Machine-learning estimates

When cubic Li₆CoBr₈ in Fm-3m is calculated with ML-r2SCAN+U, the predicted derivative of the smallest direct gap with respect to ln V is 1.16 eV.
We ran ML-DFT (r2SCAN) on BiMgAl2O6 in C2/c and found that its predicted derivative of the smallest direct gap with respect to ln V is -0.94 eV.
When Nd2HfS5 in Pnma is calculated with ML-r2SCAN+rVV10 (remark: 4f levels left out), the predicted derivative of the smallest direct gap with respect to ln V is 1.40 eV.
We ran ML-DFT (r2SCAN) on triclinic Y₆CrCd₂S₁₄ in P1 and found that its predicted derivative of the smallest direct gap with respect to ln V is 1.13 eV.